{"formula": "amorphous In42Cu31Ga27 oxide", "xc": "ML-r2SCAN+rVV10", "remark": "a learned potential made the glass", "Young's modulus [GPa]": 101}
{"formula": "rhombohedral TiBeO3", "sg": "R-3, No. 148", "xc": "ML-HSE06 hybrid DFT", "energy of formation [eV/atom]": -2.95}
{"formula": "orthorhombic MgGeN2", "sg": "Pna21, No. 33", "case": "Hf atom occupying a Mg lattice site (HfMg)", "xc": "ML-r2SCAN with HSE06 band edges", "remark": "further charges may be stable", "transition level above valence band (+1/0) [eV]": 3.71}
{"formula": "orthorhombic CaMnP2O8", "sg": "Pca21, No. 29", "xc": "ML-r2SCAN+U", "hole mass [m_e]": 6.5}
{"formula": "monoclinic Nb5Ba3O14N", "sg": "C2/m, No. 12", "xc": "ML-r2SCAN meta-GGA", "remark": "without LO-TO splitting", "top optical phonon [cm-1]": 973}
{"formula": "Sr3MgO4", "sg": "Pmmm", "xc": "ML-r2SCAN meta-GGA", "energy of formation [eV/atom]": -2.82}
{"formula": "orthorhombic Li2Te2O7", "sg": "Imma, No. 74", "xc": "ML-r2SCAN meta-GGA", "electronic permittivity": 3.65}
{"formula": "glassy Co50P28Zr22", "xc": "ML-r2SCAN meta-GGA", "remark": "a learned potential made the glass; the modulus is about 15% above a fully relaxed glass's", "Young's modulus [GPa]": 168}
{"formula": "monoclinic Al3InN4", "sg": "Cm, No. 8", "case": "Fe atom occupying an Al lattice site (FeAl)", "xc": "an ML model of the study of a defect (r2SCAN, against HSE06's band edges)", "remark": "further charges may be stable", "defect's formation energy in mid-gap, under the growth that favours it [eV]": 0.99}
{"formula": "Ti4Ni2Pt3", "sg": "C2/m", "case": "(20-1) surface", "xc": "ML-r2SCAN meta-GGA", "work function [eV]": 4.07}
{"formula": "Sr4Ga3Ge", "sg": "Amm2", "xc": "ML-r2SCAN meta-GGA", "bulk modulus [GPa]": 35.1}
{"formula": "triclinic InAl7Na8Se16", "sg": "P-1, No. 2", "xc": "ML-r2SCANh", "static permittivity": 10.1}
{"formula": "strontium fluoride (111) (fluorite type) covered by silver(111)", "xc": "ML-r2SCAN+rVV10", "remark": "this method failed a lab check", "work of separation [J/m²]": 0.42}
{"formula": "hexagonal FeMn2NaO6", "sg": "P63/mcm, No. 193", "xc": "ML-r2SCAN+U", "shear modulus [GPa]": 41.3}
{"formula": "titanium(10-10) [P63/mmc] deposited on scandium phosphate (100) [I41/amd]", "xc": "ML-r2SCAN+rVV10 with HSE06 band edges", "remark": "this method failed a lab check", "electron barrier [eV]": 1.52}
{"formula": "ZrIr3(111) [Pm-3m] deposited on disilicon dinitride oxide (110) [Cmc21]", "xc": "ML-r2SCAN+rVV10 with HSE06 band edges", "remark": "this method failed a lab check", "electron barrier [eV]": 4.08}
{"formula": "Si0.53Al0.3Y0.17OxNy glass (N/(N+O) = 0.23)", "xc": "ML-r2SCAN meta-GGA", "remark": "a learned potential made the glass", "static dielectric constant": 8.7}
{"formula": "hexagonal PWFe4", "sg": "P6/mmm, No. 191", "xc": "ML-r2SCAN meta-GGA", "predicted band gap [eV]": 0.00}
{"formula": "calcium(110) [Fm-3m]/molybdenum mononitride (10-10) [P63mc]", "xc": "ML-r2SCAN+rVV10", "remark": "this method failed a lab check", "work of separation [J/m²]": 2.32}
{"formula": "cubic Ca7Ba (331)", "sg": "Fm-3m, No. 225", "xc": "ML-DFT (PBEsol)", "work function [eV]": 2.80}
{"formula": "monoclinic SnBaO2", "sg": "P21/c, No. 14", "case": "O-on-Ba antisite (OBa), growth conditions giving the lowest defect formation energy", "xc": "ML-r2SCAN with HSE06 band edges", "remark": "further charges may be stable", "formation energy with Fermi level in mid gap [eV]": 2.16}
{"formula": "tetragonal TaCoO4", "sg": "I41md, No. 109", "case": "Ru atom occupying an O lattice site (RuO), growth conditions giving the lowest defect formation energy", "xc": "ML-r2SCAN with HSE06 band edges", "remark": "further charges may be stable", "formation energy with Fermi level in mid gap [eV]": 4.38}
{"formula": "orthorhombic Os4NiTi2Li2N6", "sg": "Pmmm, No. 47", "xc": "ML-r2SCAN meta-GGA", "phonon-limited resistivity at 300 K [μΩ cm]": 20.8}
{"formula": "tetragonal MnNiMo2", "sg": "P4/mmm, No. 123", "xc": "ML-r2SCAN meta-GGA", "plasma frequency [eV]": 5.26}